Every entry in this file is a machine-learned estimate of what the listed functional would return, not a calculated or measured result. Some random noise has been added.

Density functional theory with ML-predicted HSE06 puts the binding energy (cost of moving the two defects far apart, all species neutral) for Al on the Ge sublattice and one Br atom in place of a host Si atom side by side in SiGe (F-43m) at about 2.0 eV.
The binding energy (separated minus paired, all defects neutral) for the first-neighbour pair formed by one Mg atom in place of a host Si atom and the Be-on-Ge substitution in SiGe, ordered as zinc blende (the real alloy is random), according to ML-predicted HSE06, is 1.23 eV.
For the pair binding energy (neutral charge states, negative if unbound) for a defect pair in ZnSe with an interstitial Ta atom next to an interstitial Mn atom, the ML-predicted HSE06 value is 2.5 eV.
Here the interfacial segregation energy for the Hf5Si3 (Mn5Si3 type)/Ge(001) interface with an interstitial Pd atom (remark: an idealized interface) is given by ML-predicted r2SCAN as about -2.4 eV.
